| Formula | Symmetry | Theory | Estimated bandgap [eV] |
|---|---|---|---|
| intermetallic Lu5Pd4In6 | C2/m | ML-r²SCAN | 0.00 |
| In9Pd3Sc2Si4Y9 | I-4m2 | ML-r²SCAN | 0.00 |
| intermetallic Hf2V3In | R-3m | ML-r²SCAN | 0.00 |
| (SbH4)Br·3HF | R3 | ML-r2SCAN+rVV10 | 4.80 |
| Na3Ca2UO6 | C2/m | ML-r2SCAN+U | 2.80 |
| SrRh3P3 | C2/m | ML-r²SCAN | 0.00 |
| Ag3HfF8 | Pm-3m | ML-r²SCAN | 0.00 |
| Y2Pt4InGe3 (yttrium platinum indium germanide) | Immm | ML-r²SCAN | 0.00 |